About these data: all values are estimated by a machine-learned model of the named method and are neither calculated nor measured. Some random noise has been added.

In this work, the incremental binding energy (separate cluster and interstitial minus the combined complex, all neutral) for one S atom in an interstitial position trapped by the Zn4V complex in diamond cubic Si (Fd-3m) at the surrogate HSE06 level is 4.88 eV.
For Cu (001) on TaB (111) with 1.2e15 atoms/cm² of Si where the two meet (remark: this method has passed no lab check, and failed one on pairs that react), we find the surrogate r2SCAN+rVV10 relaxed film-substrate work of separation to be about 2.75 J/m2.
The predicted association energy (neutral defects, energy cost of separating the pair) for Zr$_{\mathrm{B}}$-In$_{\mathrm{B}}$ in BN (F-43m, cubic), using surrogate HSE06, is 0.3 eV.
Entry for B on Ge's site next to Zr on Ge's site in zinc-blende SiGe (F-43m, an ordered alloy): surrogate HSE06 E$_{bind}$ (positive = bound) for neutral pair from neutral constituents = about 0.64 eV.
Using surrogate r2SCAN, we find that the relaxed interfacial work of separation for a film of RuAl (110) on β-gallia-structured Al2O3 (100) with 11.2 atoms/nm² of S at the interface (remark: not checked against measurements) is about 0.3 J/m2.
Property: dopant segregation energy; system: the O interstitial placed at the amorphous HfSiO4-on-Si (001) interface (remark: an idealized interface; a learned potential made the glass); surrogate r2SCAN value: -1.2 eV.
The solute segregation energy (energy with the dopant at its preferred interface site less that with it in the semiconductor) that surrogate r2SCAN assigns to one S atom in an interstitial position at the interface between amorphous Dy2O3 and SiGe (001) (remark: an idealized interface; a learned potential made the glass) is about -2.6 eV.
We report the surrogate r2SCAN bulk-to-interface segregation energy for Zn at an interstitial site sitting between the ScSn2 film and the Si (110) surface (remark: an idealized interface) as -1.5 eV.
Based on surrogate r2SCAN+rVV10, the work of separation for Cu (001) on MgB2 (10-11) with Zr at a coverage of 0.85 ML where the two meet (remark: this method has passed no lab check, and failed one on pairs that react) is estimated at about 3.11 J/m2.
The surrogate r2SCAN prediction for the best-site segregation energy (interface minus semiconductor interior) of an extra Na atom between lattice sites sitting between the CrGe film and the Si (111) surface (remark: an idealized interface) is -1.19 eV.
In the case of a dopant-vacancy complex of composition BeGaV in diamond cubic Si (Fd-3m) (remark: all defects neutral), the cumulative binding energy from surrogate HSE06 is 2.9 eV.
In surrogate r2SCAN, the bulk-to-interface segregation energy associated with one N atom in an interstitial position at the plane of contact between Sc and Ge (111) (remark: an idealized interface) is -4.62 eV.
Q: What is the surrogate r2SCAN interfacial dopant segregation energy for an interstitial Ag atom where Tl meets Ge (110) (remark: an idealized interface)? A: -1.8 eV.
If surrogate r2SCAN is used for the Pd (111)/RuO2 (100) interface after the addition of Cl at a dose of 4.3e14 cm^-2 (remark: not checked against measurements), the resulting separation energy per unit area (after relaxation, impurity kept on the side that minimizes the energy) is 0.55 J/m2.
